Mn₆CoRh [No. 123] / ML-DFT-r2SCAN / max. plasma freq.: 3.63 eV
KBaYSi2O7 [P21/c], Zn on Si's site, in the growth that favours it most / ML-r2SCAN with HSE06 band edges (remark: further charges may be stable) / defect formation energy of the 0 charge state for EF at the valence band edge: 3.25 eV